{"compound": "Fm-3m KF (100)/P-6m2 MoC (10-10) interface, fit 2", "method": "ML-r2SCAN+rVV10", "shortest distance across [Å]": 3.12}
{"compound": "R-3m HgIn(01-12) on P42/nmc HfO2(101)", "method": "ML-r2SCAN+rVV10", "shortest distance across [Å]": 2.36}
{"compound": "I-42m Cu2ZnSiTe4 (110)/P-4m2 HgCdTe2 (100) [zincblende (110)] interface, fit 2", "method": "ML-r2SCAN+rVV10", "shortest distance across [Å]": 2.50}
{"compound": "R-3 CaPdF6(01-12) on P4/mmm BaNb4O6(100)", "method": "ML-r2SCAN+rVV10", "shortest distance across [Å]": 1.93}